Estimated by a model fitted to DFT

Q: What does ML-r2SCAN+rVV10 give for Ag(001) on SiO2(100) (rutile structure) (remark: this method failed a lab check: a work of adhesion's change between two substrates)?
A: The work of separation W_sep is 0.5 J m-2.

Task: estimate the ML-r2SCAN+rVV10 result for Rb₂HgO₂ (101) deposited on K₂PtS₂ (001).
Answer: work of separation W_sep 0.6 J m-2

Task: estimate the ML-r2SCAN+rVV10 result for Fm-3m HfC(100) on I4/mmm WSi2(001).
Answer: work of separation W_sep 4.3 J m-2

Q: What does ML-r2SCAN+rVV10 give for Ni₃N (101̄1) deposited on Ni₃Ge (110)?
A: The work of separation W_sep is 4.3 J m-2.

Task: estimate the ML-r2SCAN+rVV10 result for FeAl₆ (100) deposited on ZrC (100).
Answer: work of separation W_sep 2.4 J m-2

Q: What does ML-r2SCAN+rVV10 give for YNiSb (110) deposited on ScNiBi (110)?
A: The work of separation W_sep is 3.1 J m-2.

Task: estimate the ML-r2SCAN+rVV10 result for Pm-3m NdCd(110) on Cmcm ScSi(001).
Answer: work of separation W_sep 1.9 J m-2

Task: estimate the ML-r2SCAN+rVV10 result for YbPd (110) deposited on ThTe (110).
Answer: work of separation W_sep 1.8 J m-2

Task: estimate the ML-r2SCAN+rVV10 result for VP (101̄0) deposited on TmMg (110).
Answer: work of separation W_sep 2.8 J m-2

Q: What does ML-r2SCAN+rVV10 give for Pbcn FeAl3Si2(110) on F-43m SiC(110) (remark: this method failed a lab check: work of separation)?
A: The work of separation W_sep is 2.8 J m-2.

Task: estimate the ML-r2SCAN+rVV10 result for Co₂Al₉ (101) deposited on CoSn₂ (100).
Answer: work of separation W_sep 2.3 J m-2

Task: estimate the ML-r2SCAN+rVV10 result for t-HfO₂ (100) deposited on CaWO₄ (001).
Answer: work of separation W_sep 0.9 J m-2

Task: estimate the ML-r2SCAN+rVV10 result for CsPbF₃ (100) deposited on LiZnN (100).
Answer: work of separation W_sep 1 J m-2

Task: estimate the ML-r2SCAN+rVV10 result for Ni₂Si (101) deposited on AuSn (101̄0).
Answer: work of separation W_sep 2.1 J m-2

Task: estimate the ML-r2SCAN+rVV10 result for the Al (111)–SrF₂ (111) (fluorite structure) interface (remark: this method failed a lab check: a work of adhesion's change between two substrates).
Answer: work of separation W_sep 0.4 J m-2

Task: estimate the ML-r2SCAN+rVV10 result for P21/m Ir4Si5(100) on I41/amd CaCrO4(100) (remark: this method failed a lab check: work of separation).
Answer: work of separation W_sep 1.4 J m-2

Task: estimate the ML-r2SCAN+rVV10 result for Re (101̄1) deposited on monoclinic MoO₂ (100).
Answer: work of separation W_sep 2.8 J m-2

Task: estimate the ML-r2SCAN+rVV10 result for P-3m1 Ag2F(01-11) on P-3m1 PtTe2(0001).
Answer: work of separation W_sep 0.8 J m-2

Task: estimate the ML-r2SCAN+rVV10 result for NiSi₂ (111) deposited on LiBr (100) (remark: this method failed a lab check: work of separation).
Answer: work of separation W_sep 0.3 J m-2

Q: What does ML-r2SCAN+rVV10 give for Mo₅Si₃ (110) deposited on HfH₂ (112)?
A: The work of separation W_sep is 2.9 J m-2.

Q: What does ML-r2SCAN+rVV10 give for Al (110) deposited on La₂O₂Te (102) (remark: this method failed a lab check: work of separation)?
A: The work of separation W_sep is 0.7 J m-2.

Q: What does ML-r2SCAN+rVV10 give for TiN (100) deposited on SrTiN₂ (001) (remark: this method failed a lab check: work of separation)?
A: The work of separation W_sep is 0.8 J m-2.

Task: estimate the ML-r2SCAN+rVV10 result for Sm (0001) deposited on Ru₄Si₃ (001).
Answer: work of separation W_sep 3.8 J m-2

Task: estimate the ML-r2SCAN+rVV10 result for the Zr (0001)–Mo-terminated Mo₂B (001) (CuAl2 structure) interface (remark: this method has passed no lab check, and failed one on pairs that react).
Answer: work of separation W_sep 4.6 J m-2